## ScCo₂Ti₅Zr₂ [#127]
ML-r²SCAN results
rms Fermi velocity: 1.83 ×10⁵ m/s

## Sn₅In₆Ca [#71]
ML-r²SCAN results
rms Fermi velocity: 8.9 ×10⁵ m/s

## Nb3V2Fe2 [C2/m]
ML-r²SCAN results
rms Fermi velocity: 3.17 ×10⁵ m/s

## Lu₄AuS₈ [#216]
ML-r²SCAN results
rms Fermi velocity: 2.04 ×10⁵ m/s

## Ra₆PN [#12]
ML-r2SCAN+rVV10 results
rms Fermi velocity: 2.63 ×10⁵ m/s

## Al₂Cu₂Ce₃ [#57]
ML-r²SCAN results
rms Fermi velocity: 1.46 ×10⁵ m/s

## Ni₂Fe₄Zn₉Zr₉ [#189]
ML-r²SCAN results
rms Fermi velocity: 2.54 ×10⁵ m/s

## Mn₃CuAu₁₂ [#123]
ML-r²SCAN results
rms Fermi velocity: 8.5 ×10⁵ m/s